# Learned estimates of DFT results for known or invented materials

Crystal  Space group  Functional  Estimated optical absorption onset relative to E$_g$ [eV]
tetragonal Cs$_3$NaO$_8$  I$\bar{4}$2m, no. 121  ML-r2SCAN shifted to the HSE06 gap  0.059